Estimates for ideal, clean interfaces

| formula | method | interfacial work of separation [J/m^2] |
|---|---|---|
| film of NiSi2 (111) [Fm-3m] on In (101) [I4/mmm] | ML-predicted r²SCAN+rVV10 | 1.3 |
| film of TaP (001) [I4_1md] on FeNi (001) [P4/mmm] | ML-predicted r²SCAN+rVV10 | 4.38 |